Machine-learning estimates, not calculations

RbTbS2(10-11) (R-3m) with a TiGa3(001) (I4/mmm) overlayer by ML-predicted r²SCAN+rVV10 (remark: this method failed a lab check: work of separation) => work of separation (WoS) 0.84 J/m2